Estimates, from a fitted model

For each compound: ML-estimated Poisson's ratio ν; ML-estimated Debye characteristic temperature [kelvin]; ML-estimated shear modulus [GPa]; ML-estimated heat of formation [eV/atom]
Ag2Se0.9S0.1 = 0.41 147 12 -0.12
Al6Mg2Mn3SiO16 = 0.30 694 79 -3.12
Li3Zr2C3N2 = 0.21 616 90 -0.87
Ti3Zr2Si3N2 = 0.22 590 120 -1.29
hafnium zirconium oxide Hf0.7Zr0.3O2 = 0.28 499 100 -3.86
Mg0.9Cd0.1SiO3 = 0.25 718 79 -3.13
aluminum phosphide Al6P = 0.27 465 40 -0.14
Ni2GeH2O5 = 0.27 520 55 -1.44
GdPdBrO3 = 0.32 268 31 -1.94
Ti0.96Y0.04O1.971 = 0.31 676 80 -3.29
CaN0.8976C0.0374 = 0.28 414 31 -0.88
niobium aluminum nitride Nb2AlN = 0.24 512 110 -0.85
PRhO4 = 0.25 485 60 -1.79
Sr5W2N7 = 0.29 294 35 -1.07
CaFe2As1.97P0.03 = 0.33 250 27 -0.59
Mg3In intermetallic (Pnma) = 0.31 280 18 -0.12
P6_3/mmc Si0.69Ge0.31 = 0.22 503 61 -0.06
titanium manganese oxide TiMn3O5 = 0.33 510 57 -2.46
strontium molybdenum oxide Sr3MoO5 = 0.29 408 56 -2.82
PbAu3 = 0.41 128 18 -0.03
MgP1.95B0.05 = 0.29 415 25 -0.51
NaRh(SeO4)2 = 0.26 327 26 -1.00
strontium platinum germanide Sr4Pt8Ge15 = 0.33 249 37 -0.64
titanium zirconium carbide Ti0.8Zr0.2C0.91 = 0.18 846 180 -0.98